Calculated results with some random noise added

Compound & Case & Method & Result \\
\hline
m-HfO2 & In on Hf's site next to Sn on Hf's site & approximate HSE06 & Fermi-level-dependent binding energy at the conduction band's bottom -0.21 eV \\
monoclinic ZrO2 & nearest-neighbour configuration of one La atom in place of a host Zr atom and the Ta_Zr substitutional defect & approximate HSE06 & binding energy (positive if they attract) (between neutral defects) 3.98 eV \\